Predictions of a model fitted to DFT for real and hypothetical materials (not first-principles results):

ML-r2SCAN+rVV10 run on amorphous B68Al32 oxide (remark: a learned potential made the glass) finished: Young's modulus = 53 GPa
ML-DFT-r2SCAN run on ScInF4 (space group No. 1) finished: electron effective mass = 1.2 m_e
ML-DFT-r2SCAN run on Ti5V9FeRu3W6 (space group No. 225) finished: bulk modulus = 223 GPa
ML-r2SCAN+rVV10 run on AgScOSe(100) surface (space group No. 129) finished: ionization potential = 4.7 eV
ML-r2SCAN with HSE06's shift run on amorphous Se0.91Ga0.05In0.04 (remark: a learned potential made the glass; this method failed a lab check) finished: estimated Tauc gap = 1.3 eV
ML-DFT-r2SCAN run on amorphous Y0.42Al0.33Si0.25O1.63 (remark: a learned potential made the glass) finished: static dielectric constant = 11
ML-DFT-HSE06 run on CsSb(PO4)2 (space group P-3), N on O's site (remark: further charges may be stable) finished: transition level above valence band (0/-1) = 2.6 eV
ML-DFT-r2SCAN run on YGa on top of diamond(110) finished: interface energy = 3.6 J/m²